Surrogate-model predictions

- W(110)/Nb2C(01−11) (anti-CdI2 structure) interface: ML-estimated r2SCAN+rVV10 (remark: this method has passed no lab check, and failed one on pairs that react) work of separation 4.8 J m⁻²
- monoclinic Al2O3(100)/NiPS3(001) junction: ML-estimated r2SCAN+rVV10 work of separation 0.4 J m⁻²
- NdCd(110)/NbP(103) junction: ML-estimated r2SCAN+rVV10 work of separation 2.3 J m⁻²
- Ag3Sn(100)/CuAu3(110) junction: ML-estimated r2SCAN+rVV10 work of separation 2.1 J m⁻²
- MgCu2(100)/RuIn3(001) junction: ML-estimated r2SCAN+rVV10 (remark: this method failed a lab check: work of separation) work of separation 2.3 J m⁻²
- VB2(10-11)/Nb2Se(001) junction: ML-estimated r2SCAN+rVV10 work of separation 1.7 J m⁻²
- RuAl(110)/TiB2(10-12) junction: ML-estimated r2SCAN+rVV10 work of separation 4.3 J m⁻²
- NbAu2(10-10)/MnAl(001) junction: ML-estimated r2SCAN+rVV10 work of separation 4.4 J m⁻²
- ZrB12(111)/CoPt(001) junction: ML-estimated r2SCAN+rVV10 work of separation 5.6 J m⁻²
- bcc W(110)/Ta3N5(001) junction: ML-estimated r2SCAN+rVV10 (remark: this method failed a lab check: work of separation) work of separation 3.4 J m⁻²
- c-BN(110)/BaSnF6(10-10) junction: ML-estimated r2SCAN+rVV10 work of separation 0.9 J m⁻²
- ScAl3(110)/YZn(110) junction: ML-estimated r2SCAN+rVV10 work of separation 2.4 J m⁻²
- VRh3(110)/GdGaO3(100) junction: ML-estimated r2SCAN+rVV10 (remark: this method failed a lab check: work of separation) work of separation 2.9 J m⁻²
- GaAs(111)A/hexagonal ZnS(0001)A [4H polytype] junction: ML-estimated r2SCAN+rVV10 work of separation 1.1 J m⁻²
- PdCoO2(0001)/Mo(110) junction: ML-estimated r2SCAN+rVV10 work of separation 5.8 J m⁻²
- R-3c Zr3O(11-23) on I-42m Zr3GeO8(101): ML-estimated r2SCAN+rVV10 (remark: this method failed a lab check: work of separation) work of separation 3.1 J m⁻²
- TaNi2(001)/W2B(001) junction: ML-estimated r2SCAN+rVV10 work of separation 5.3 J m⁻²
- LuPd(110)/Ni3Ge(110) junction: ML-estimated r2SCAN+rVV10 work of separation 4.4 J m⁻²
- Pnma CaSnO3(010) on Fm-3m AgCl(100): ML-estimated r2SCAN+rVV10 work of separation 1.2 J m⁻²
- F-43m CuI(110) on Pbca PdSe2(001): ML-estimated r2SCAN+rVV10 work of separation 0.2 J m⁻²
- LaRh2(111)/ZrB2(0001) junction: ML-estimated r2SCAN+rVV10 work of separation 4.6 J m⁻²
- Pd(100)/ZnGa2O4(100) junction: ML-estimated r2SCAN+rVV10 (remark: this method failed a lab check: work of separation) work of separation 1.6 J m⁻²
- YIr2(100)/Au(110) junction: ML-estimated r2SCAN+rVV10 work of separation 3.5 J m⁻²
- VH2(110)/Ba2BiSbO6(11-20) junction: ML-estimated r2SCAN+rVV10 (remark: this method failed a lab check: work of separation) work of separation 2.1 J m⁻²